crystal; symmetry; method; predicted dE_g^dir/d ln V [eV]
rubidium disulfide (Rb2S2); Immm; ML-r2SCAN; -0.56
Sc2SiSe5; Pnnm; ML-r2SCAN; 1.04
NbAlHg9Cl6O10; P2/c; ML-r2SCAN; -0.23
NaLi7Ti14In8Si2O48; P4/nmm; ML-r2SCAN; -1.89
Ta3TlSe2O14; P2_1/m; ML-r2SCAN; 1.33
BaAl2Te2S2; Cccm; ML-r2SCAN+rVV10; 0.69
HSeO3F; R-3; ML-r2SCAN+rVV10; 0.23
Rb3PSe4; Pnma; ML-r2SCAN+rVV10; -0.86
Ca3MgTe4; P-43m; ML-r2SCAN+rVV10; -0.31
KNaH2; Pm-3m; ML-r2SCAN; -1.95
K2SrHf4O11; Amm2; ML-r2SCAN+U; -1.71
ZnAu2O4; R3c; ML-r2SCAN; -1.32
Ba3TiSiO7; I4mm; ML-r2SCAN+U; -0.10
YAl12B3C12; P2_1/m; ML-r2SCAN; 0.51
Hg2As3Cl; C2/c; ML-r2SCAN+rVV10; -0.07
CoPaO3F2; Cmcm; ML-r2SCAN+U; -0.80
RaAg2GeSe3S; P1; ML-r2SCAN+rVV10; 1.71
Ca3SnTe4; P4/mmm; ML-r2SCAN+rVV10; 2.04
Zn2Ni(PO4)2; P-1; ML-r2SCAN+U; -1.98
Sn2ClF3; P-1; ML-r2SCAN; 2.47
Ba2CdSbP; P2_1/m; ML-r2SCAN+rVV10; 1.25
Sr2ZnCoO4; P21/m; ML-r2SCAN+U; -1.42
niobium oxyphosphate (NbO(PO4)); P4/n; ML-r2SCAN; -0.92
SrPd2SiSe4; I222; ML-r2SCAN; 4.35
NiSi2B2O8; Pnma; ML-r2SCAN; -1.30
MgLa2HfS6; R3; ML-r2SCAN; 1.04
MnTiO4; Pmc2_1; ML-r2SCAN+U; -2.40
potassium fluoride (KF); I4/mmm; ML-r2SCAN+rVV10; -5.79
Cs2Sr2SnTe2Pb; Fmm2; ML-r2SCAN; 0.93